At the ML-r2SCAN level, Cu4 Mo3 Nb6 Ni2 Pd9 (P-3m1, No. 164) shows a reflectance (450 nm) of 59 %.
According to ML-r2SCAN, Au1 C1 Ta2 (P63/mmc, No. 194) has a reflectance (450 nm) of 47 %.
According to ML-r²SCAN+rVV10, La6Pr2Sb4Se3O (P3m1) has a reflectance (450 nm) of 33 %.
At the ML-r2SCAN level, La3 Mn2 Si3 (Cmcm, No. 63) shows a reflectance (450 nm) of 47 %.
At the ML-r2SCAN level, Fe4 In1 Mg3 (R-3m, No. 166) shows a reflectance (450 nm) of 51 %.
At the ML-r2SCAN level, Al20 Cr3 Mn5 Ti4 Yb1 (P4/mmm, No. 123) shows a reflectance (450 nm) of 51 %.
At the ML-r²SCAN+rVV10 level, Co1 Sb2 Sn1 (Cmmm, No. 65) shows a reflectance (450 nm) of 56 %.
At the ML-r2SCAN level, Ag1 Dy4 Mn1 (F-43m, No. 216) shows a reflectance (450 nm) of 54 %.
At the ML-r2SCAN level, CaLaCu4 (P6/mmm) shows a reflectance (450 nm) of 48 %.
According to ML-r2SCAN, Ca2Lu5Al4CoSi5 (Cmmm) has a reflectance (450 nm) of 47 %.
At the ML-r2SCAN level, Al1 Ba2 Ca1 Mg1 (Amm2, No. 38) shows a reflectance (450 nm) of 49 %.
At the ML-r2SCAN level, Au1 Ba6 Cu1 (P-31c, No. 163) shows a reflectance (450 nm) of 47 %.
According to ML-r2SCAN, Ge1 Ni5 Zn1 (P4/mmm, No. 123) has a reflectance (450 nm) of 57 %.
According to ML-r2SCAN, Ca3Y3Mg4GaS (P-1) has a reflectance (450 nm) of 52 %.
At the ML-r2SCAN level, C2 Hf4 La1 Sb1 (P-6m2, No. 187) shows a reflectance (450 nm) of 39 %.
At the ML-r2SCAN level, Ag1 Au1 Co9 In4 Zn1 (R3m, No. 160) shows a reflectance (450 nm) of 51 %.
At the ML-r2SCAN level, B6 Cr2 Y1 (Immm, No. 71) shows a reflectance (450 nm) of 45 %.
At the ML-r2SCAN level, B2 Ru5 Sc1 V2 (Cmmm, No. 65) shows a reflectance (450 nm) of 60 %.
At the ML-r2SCAN level, P1 S3 Se2 Y6 (C2/m, No. 12) shows a reflectance (450 nm) of 14 %.
According to ML-r2SCAN, Lu3 Ni3 Zn1 (Cmcm, No. 63) has a reflectance (450 nm) of 53 %.
At the ML-r2SCAN level, TaTiNi2Pd2Rh2 (P1) shows a reflectance (450 nm) of 60 %.
At the ML-r2SCAN level, Sc10Ga3Bi3 (P-62m) shows a reflectance (450 nm) of 42 %.
According to ML-r2SCAN, B7 Ca3 Ge2 (R-3m, No. 166) has a reflectance (450 nm) of 37 %.
According to ML-r2SCAN, Cu2Au5Al (Pbam) has a reflectance (450 nm) of 52 %.